Compound  Space group  Case  Theory  Remark  Result
rutile-structured titanium dioxide (110)–antimony(0001) interface  -  -  ML-r²SCAN+rVV10 with HSE06 band edges  -  n-type barrier height 0.61 eV
P63/mmc SrAgP(0001) on P63/mmc YSF(0001)  -  -  ML-r²SCAN+rVV10 with HSE06 band edges  -  valence-band edge of the film above that of the substrate 3.41 eV
Bi3InSn2Se8  C2/m  Sb_Sn center  ML-HSE06  further charges may be stable  (0/+1) level relative to the valence band maximum 0.66 eV
Pd(001) on Sr-ended SrSnO3(010) (orthorhombic perovskite structure)  -  -  ML-r²SCAN+rVV10 with HSE06 band edges  -  n-type barrier height 1.00 eV
film of Ru2Si(100) on copper cadmium germanium sulfide (010)  -  -  ML-r²SCAN+rVV10 with HSE06 band edges  this method failed a lab check  n-type barrier height 0.75 eV
Ba0.5Sr0.5HfO3/lead titanate, coherently strained to (001)-oriented BaSnO3  -  -  an ML model of a dielectric-dependent hybrid + SOC  this method failed a lab check  valence-band edge of the first layer above that of the second layer -1.40 eV
Ba6Bi3P  P2_1/c  V_P center, growth conditions giving the lowest defect formation energy  ML-r²SCAN with HSE06 band edges  further charges may be stable  midgap formation energy 0.51 eV
AlBN2  I-42d  -  ML-HSE06  -  high-frequency relative permittivity 4.51
MnAlAg7Se7  I-4  -  ML-HSE06  -  predicted band gap Eg 0.00 eV
Cs3MgTiBr9  P6322  (10-10) surface  ML-r2SCAN  -  surface energy σ 0.10 J m-2
amorphous Si94Al6 oxide  -  -  ML-r²SCAN+rVV10  a learned potential made the glass  ρ 2.23 g cm⁻³
LaY2InC  P4/mmm  -  ML-r2SCAN  -  shear modulus μ 56 GPa
Cu4Ti7S16  R3m  -  ML-r2SCAN  -  shear modulus μ 35.1 GPa
TiIn7Ga8Sb16  I-42m  -  ML-r²SCAN+rVV10  -  shear modulus μ 23.6 GPa
calcium stannate/K0.5Na0.5TaO3, coherently strained to (001)-oriented BiIn0.75Lu0.25O3  -  -  an ML model of a dielectric-dependent hybrid + SOC  this method failed a lab check  conduction-band edge of the second layer above that of the first layer -0.17 eV
Tb3Sc2S7  C2/m  (20-3) surface  ML-r2SCAN  -  work function φ 4.10 eV
β-AlGaO3/β-(Al0.375Ga0.625)2O3, coherently strained to (010)-oriented β-Al1.5In0.5O3  -  -  an ML model of a dielectric-dependent hybrid + SOC  this method failed a lab check  valence-band edge of the first layer above that of the second layer -0.03 eV
amorphous Te70Ti30 oxide  -  -  ML-r2SCAN  a learned potential made the glass  low-frequency dielectric constant 24.1
BiSc2O2 (001)  I4/mmm  -  ML-RPBE  -  adsorption energy of CO calculated with the RPBE functional -0.70 eV
TiCo3B (100)  Pm-3m  -  ML-r2SCAN  -  surface energy σ 2.63 J m-2
titanium sesquisulfide  P-31c  -  ML-r2SCAN  -  shear modulus μ 60 GPa
Lu5GaNi2 (102)  I4/mcm  -  ML-r2SCAN  -  work function φ 3.34 eV
Nb3Cr3Hg2Se8S6  C2/c  -  ML-r2SCAN  -  r2SCAN-calculated ε_inf 11.0
film of trinickel diselenide (10-11) on hafnium disulfide (0001)  -  -  ML-r²SCAN+rVV10 with HSE06 band edges  this method failed a lab check  n-type barrier height 0.27 eV
titanium-silicon-selenium glass (13 at.% Ti, 31 at.% Si and 56 at.% Se)  -  -  ML-r2SCAN  a learned potential made the glass  low-frequency dielectric constant 8.5
KLa2AgSe4  Cmcm  -  ML-r²SCAN+rVV10  -  ΔEf -1.79 eV per atom
Sc2AuGa  P4/mmm  (221) surface  ML-r2SCAN  -  surface energy σ 1.37 J m-2
SrO-terminated strontium titanate (001)–indium(101) interface  -  -  ML-r²SCAN+rVV10 with HSE06 band edges  -  n-type barrier height 0.54 eV
Zr4Ti4Co3N2  P4_2/mnm  -  ML-r2SCAN  -  room-temperature resistivity 113 μΩ·cm
Hg0.3125Mg0.6875Se0.9375Te0.0625/indium arsenide, coherently strained to (001)-oriented GaSb  -  -  ML-HSE06 + SOC  this method failed a lab check  valence-band edge of the first layer above that of the second layer -0.87 eV
Sr2Au3Ga3 (010)  Immm  -  ML-r2SCAN  -  surface energy σ 0.77 J m-2
Y18Pb16.3Hf7.5O58.2 glass  -  -  ML-r²SCAN+rVV10  a learned potential made the glass  ρ 7.32 g cm⁻³